Values estimated by a neural network (not calculations):

formula; space group; theory; average electron effective mass [m₀]
RbSbO3; R3m; ML-r²SCAN; 0.31
orthorhombic Ba2OBr2; Ibam, No. 72; ML-r2SCAN+rVV10; 0.51